# Machine-learning estimates for known or invented materials

We ran ML-HSE on antisite Ga on the S sublattice in orthorhombic MgScGaS₄ [Imma] (remark: further charges may be stable) and found that its acceptor level (0/-) above Ev is 1.81 eV.

We ran ML-r2SCAN with HSE06 band edges on As substituting for O in orthorhombic La₃GaO₆ [Cmc2₁] (remark: further charges may be stable) and found that its acceptor level (0/-) above Ev is 2.83 eV.

When N substituting for Se in tetragonal CuAlSnSe₄ [I4̄] is calculated with ML-DD-RSH-CAM (remark: further charges may be stable), the acceptor level (0/-) above Ev is 1.46 eV.

We ran ML-HSE on Li substituting for Zn in rhombohedral ZnGaAsS [R3m] (remark: further charges may be stable) and found that its acceptor level (0/-) above Ev is 0.03 eV.